Approximate values from a learned model for real and hypothetical materials:

formula; symmetry; method; largest intraband plasma frequency [eV]
V3NbSb; P-1; ML-r²SCAN; 2.21
La₈P₃Te₄O; R-3m, #166; ML-r2SCAN+rVV10; 2.70
SrHf5Mg2Fe4Cu; P321; ML-r²SCAN; 2.76
Ca₃In₄Sc₄; Immm, #71; ML-r²SCAN; 2.48
CaLaZr₂Ga₄; Amm2, #38; ML-r²SCAN; 2.87
Ta3TiInAg3Au6; P-1; ML-r²SCAN; 4.13
Ga2Pt5Pb; Pbam; ML-r²SCAN; 3.24
Si18Ge7Ru6Rh15; P4/mbm; ML-r²SCAN; 3.42
Ca3TiZnPt7; Cmmm; ML-r²SCAN; 3.51
Y₂Ir₃Al; P6₃/mmc, #194; ML-r²SCAN; 3.62
SrInCr₂O₈; F222, #22; ML-r2SCAN+U; 0.45
Al2RuRh3; Cmmm; ML-r²SCAN; 4.30
YGaPt₂; P2₁/m, #11; ML-r²SCAN; 5.11
V₅Sn₂; C2/m, #12; ML-r²SCAN; 1.85
Y₃Zn₇B₂; P6₃/mmc, #194; ML-r²SCAN; 3.55
RhPdZnSn; I-4m2, #119; ML-r²SCAN; 7.69
Y5Co2Au2; P-1; ML-r²SCAN; 2.21
ZrZnCuNi2; R3m; ML-r²SCAN; 4.60
YNiCoAs₂; I-4m2, #119; ML-r²SCAN; 3.95
Y2Pd3ZnGa4; P-4m2; ML-r²SCAN; 5.86
SmZnPb; P6₃mc, #186; ML-r²SCAN; 2.58
Sr₃Cu₄Zn₂; C2/m, #12; ML-r²SCAN; 5.22
Nb₅Pd₄As₄; I4/m, #87; ML-r²SCAN; 2.78
ZnPdF₂; R-3m, #166; ML-r2SCAN+U+rVV10; 4.64